Predictions of a model fitted to DFT.

Compound; Functional; Remark; Result
GaAs₁₋ₓSbₓ (x = 0.5625)/InₓAl₁₋ₓAs (x = 0.0625), pseudomorphic on InAs₀.₈₇₅P₀.₁₂₅(001); ML-HSE06+SOC; this method failed a lab check; valence band discontinuity ΔE_v (positive if higher in GaAs₀.₄₃₇₅Sb₀.₅₆₂₅) 0.7 eV
ZnSe/ZnₓCd₁₋ₓS (x = 0.375), pseudomorphic on InP(001); ML-HSE06+SOC; this method failed a lab check; valence band discontinuity ΔE_v (positive if higher in ZnSe) 0.6 eV
MgSe/Zn₀.₆₈₇₅Cd₀.₃₁₂₅S₀.₂₅Te₀.₇₅, pseudomorphic on InAs(001); ML-HSE06+SOC; this method failed a lab check; valence band discontinuity ΔE_v (positive if higher in MgSe) -1.5 eV
Si₁₋ₓGeₓ (x = 0.84375)/ZnₓMg₁₋ₓSe (x = 0.9375), pseudomorphic on Al₀.₉₃₇₅Ga₀.₀₆₂₅As(110); ML-HSE06+SOC; this method failed a lab check; valence band discontinuity ΔE_v (positive if higher in Si₀.₁₅₆₂₅Ge₀.₈₄₃₇₅) 1.6 eV
In₀.₃₁₂₅Ga₀.₆₈₇₅As₀.₃₇₅Sb₀.₆₂₅/Al₀.₃₁₂₅Ga₀.₆₈₇₅As₀.₅₆₂₅Sb₀.₄₃₇₅, pseudomorphic on InP(001); ML-HSE06+SOC; this method failed a lab check; valence band discontinuity ΔE_v (positive if higher in In₀.₃₁₂₅Ga₀.₆₈₇₅As₀.₃₇₅Sb₀.₆₂₅) 0.4 eV
In₀.₁₂₅Ga₀.₈₇₅As₀.₉₃₇₅P₀.₀₆₂₅/Hg₀.₁₂₅Cd₀.₈₇₅S₀.₄₃₇₅Se₀.₅₆₂₅, pseudomorphic on InP(001); ML-HSE06+SOC; this method failed a lab check; valence band discontinuity ΔE_v (positive if higher in In₀.₁₂₅Ga₀.₈₇₅As₀.₉₃₇₅P₀.₀₆₂₅) 0.9 eV
InP0.9375Sb0.0625/GaAs0.25P0.75 on GaAs(110); ML-HSE06+SOC; this method failed a lab check; valence band discontinuity ΔE_v (positive if higher in InP₀.₉₃₇₅Sb₀.₀₆₂₅) 0.3 eV
AlSb/AlₓGa₁₋ₓSb (x = 0.875), pseudomorphic on InP(001); ML-HSE06+SOC; this method failed a lab check; valence band discontinuity ΔE_v (positive if higher in AlSb) -0.1 eV
Si/Si₁₋ₓGeₓ (x = 0.03125), pseudomorphic on GaAs(110); ML-HSE06+SOC; this method failed a lab check; valence band discontinuity ΔE_v (positive if higher in Si) 0.0 eV
GaSb/AlₓGa₁₋ₓAs (x = 0.25), pseudomorphic on AlAs(001); ML-HSE06+SOC; this method failed a lab check; valence band discontinuity ΔE_v (positive if higher in GaSb) 1.3 eV
InAs/CdSe on AlSb(001); ML-HSE06+SOC; this method failed a lab check; valence band discontinuity ΔE_v (positive if higher in InAs) 0.8 eV
InₓAl₁₋ₓP (x = 0.9375)/AlAs₁₋ₓSbₓ (x = 0.5625), pseudomorphic on InAs(001); ML-HSE06+SOC; this method failed a lab check; valence band discontinuity ΔE_v (positive if higher in In₀.₉₃₇₅Al₀.₀₆₂₅P) -0.3 eV
InₓGa₁₋ₓAs (x = 0.5)/GaAs₁₋ₓSbₓ (x = 0.6875), pseudomorphic on ZnS₀.₃₇₅Te₀.₆₂₅(110); ML-HSE06+SOC; this method failed a lab check; valence band discontinuity ΔE_v (positive if higher in In₀.₅Ga₀.₅As) -0.6 eV
InₓGa₁₋ₓAs (x = 0.8125)/Al₀.₆₈₇₅Ga₀.₃₁₂₅As₀.₆₂₅Sb₀.₃₇₅, pseudomorphic on InAs(001); ML-HSE06+SOC; this method failed a lab check; valence band discontinuity ΔE_v (positive if higher in In₀.₈₁₂₅Ga₀.₁₈₇₅As) -0.1 eV
GaAs₁₋ₓSbₓ (x = 0.4375)/Si₀.₄₃₇₅Ge₀.₅₃₁₂₅Sn₀.₀₃₁₂₅, pseudomorphic on Si(001); ML-HSE06+SOC; this method failed a lab check; valence band discontinuity ΔE_v (positive if higher in GaAs₀.₅₆₂₅Sb₀.₄₃₇₅) 0.4 eV
AlₓGa₁₋ₓSb (x = 0.375)/AlSb, pseudomorphic on In₀.₈₇₅Al₀.₁₂₅As(001); ML-HSE06+SOC; this method failed a lab check; valence band discontinuity ΔE_v (positive if higher in Al₀.₃₇₅Ga₀.₆₂₅Sb) 0.3 eV